Machine-learning estimates, not calculations

We ran surrogate r2SCAN+rVV10 on P6/mmm TaB2(0001) on P-31c Ti3O(10-11) and found that its work of separation is 6.23 J/m².

We ran surrogate r2SCAN+rVV10 on La(001) on top of Ti-terminated Ti5Si3(0001) (Mn5Si3 structure) (remark: this method has passed no lab check, and failed one on pairs that react) and found that its work of separation is 2.49 J/m².

We ran surrogate r2SCAN+rVV10 on the orthorhombic IrGe(101)/orthorhombic Ag2O3(110) interface (remark: this method failed a lab check: work of separation) and found that its work of separation is 3.82 J/m².

When P63/mcm Hf5Ge3(0001) on Fm-3m CaF2(111) is calculated with surrogate r2SCAN+rVV10 (remark: this method failed a lab check: work of separation), the work of separation is 0.88 J/m².

We ran surrogate r2SCAN+rVV10 on P6/mmm LaCu2(10-10) on Fm-3m NaCl(110) (remark: this method failed a lab check: work of separation) and found that its work of separation is 0.53 J/m².

We ran surrogate r2SCAN+rVV10 on the face-centered cubic Pt(110)/cubic Li2S(110) interface (remark: this method failed a lab check: work of separation) and found that its work of separation is 2.06 J/m².

When I4/mmm Ca4Sb2O(001) on Pnma SrGd2O4(001) is calculated with surrogate r2SCAN+rVV10, the work of separation is 0.69 J/m².

We ran surrogate r2SCAN+rVV10 on R-3m Pt2Te3(0001) on I4/mmm VNi3(001) and found that its work of separation is 2.12 J/m².

We ran surrogate r2SCAN+rVV10 on the orthorhombic Sr2Nb2O7(010)/tetragonal ZnSiAs2(101) interface and found that its work of separation is 0.48 J/m².

When the orthorhombic Mo2C(101)/monoclinic Pt6Si5(001) interface is calculated with surrogate r2SCAN+rVV10, the work of separation is 3.97 J/m².

When the cubic Laves phase NdMg2(100)/antiferroelectric PbZrO3(001) interface is calculated with surrogate r2SCAN+rVV10 (remark: this method failed a lab check: work of separation), the work of separation is 2.08 J/m².

When the orthorhombic Y3Ge4(001)/C49 ZrSi2(001) interface is calculated with surrogate r2SCAN+rVV10, the work of separation is 1.8 J/m².

When Cu3Au(111) on top of KMgF3(110) (cubic perovskite structure) is calculated with surrogate r2SCAN+rVV10 (remark: this method failed a lab check: a work of adhesion's change between two substrates), the work of separation is 0.48 J/m².

We ran surrogate r2SCAN+rVV10 on the cubic LaNi2(111)/cubic HfW2(111) interface and found that its work of separation is 4.49 J/m².

We ran surrogate r2SCAN+rVV10 on the C11b TaNi2(110)/rhombohedral Ga2O3(10-11) interface (remark: this method failed a lab check: work of separation) and found that its work of separation is 2.88 J/m².

When Zn(0001) on top of ZrSiO4(100) (zircon structure) is calculated with surrogate r2SCAN+rVV10 (remark: this method failed a lab check: a work of adhesion's change between two substrates), the work of separation is 0.57 J/m².

We ran surrogate r2SCAN+rVV10 on Cmcm LaRh(001) on Pm-3m ZrIr3(111) and found that its work of separation is 3.12 J/m².

We ran surrogate r2SCAN+rVV10 on the MAX-phase Zr2InN(0001)/tetragonal MnPd(001) interface and found that its work of separation is 3.57 J/m².

We ran surrogate r2SCAN+rVV10 on the cubic MgAu(110)/wurtzite CuI(11-20) interface (remark: this method failed a lab check: work of separation) and found that its work of separation is 0.69 J/m².

We ran surrogate r2SCAN+rVV10 on R-3c LaAlO3(01-12) on P21/m ZrSe3(001) and found that its work of separation is 0.48 J/m².

We ran surrogate r2SCAN+rVV10 on the hexagonal Ho(0001)/hexagonal Zr(10-10) interface and found that its work of separation is 2.91 J/m².

We ran surrogate r2SCAN+rVV10 on the hexagonal VP(10-10)/scheelite-type CaZnF4(101) interface (remark: this method failed a lab check: work of separation) and found that its work of separation is 1.03 J/m².

When Pm-3m YbHg(100) on Cmc21 Cs2S3(010) is calculated with surrogate r2SCAN+rVV10 (remark: this method failed a lab check: work of separation), the work of separation is 1.4 J/m².

We ran surrogate r2SCAN+rVV10 on the tetragonal ZrSiS(001)/tetragonal Tb2O2Te(102) interface (remark: this method failed a lab check: work of separation) and found that its work of separation is 0.55 J/m².

We ran surrogate r2SCAN+rVV10 on the orthorhombic Pd3Te2(110)/body-centered cubic W(110) interface and found that its work of separation is 3.83 J/m².

When the orthorhombic BaPd(010)/cubic Sc4C3(100) interface is calculated with surrogate r2SCAN+rVV10 (remark: this method failed a lab check: work of separation), the work of separation is 1.03 J/m².

When the pyrochlore Bi2Ir2O7(110)/Mn5Si3-type Ti5Si3(10-10) interface is calculated with surrogate r2SCAN+rVV10, the work of separation is 5.39 J/m².

When the tetragonal Sr2Nb5O9(001)/orthorhombic SrHfO3(010) interface is calculated with surrogate r2SCAN+rVV10 (remark: this method failed a lab check: work of separation), the work of separation is 2.94 J/m².

We ran surrogate r2SCAN+rVV10 on the hexagonal Mg(10-10)/cubic LaRu2(110) interface and found that its work of separation is 2.42 J/m².

We ran surrogate r2SCAN+rVV10 on the monoclinic Y2GeO5(10-1)/cubic BaSe(100) interface and found that its work of separation is 1.06 J/m².

When Fm-3m Pt(100) on Pm-3n Mo3Ga(100) is calculated with surrogate r2SCAN+rVV10, the work of separation is 5.67 J/m².

We ran surrogate r2SCAN+rVV10 on the bct In(001)/rhombohedral Ba3As2O8(01-12) interface (remark: this method failed a lab check: work of separation) and found that its work of separation is 0.56 J/m².